Machine-learning estimates, not calculations

Formula; System; Functional; E_bind (positive = bound) for W_Hf^{2+} + Cu_i^{+} → (W_Hf-Cu_i)^{3+} [eV]
m-HfO2; pair made of the Cu interstitial and W on the Hf site; surrogate HSE; -0.03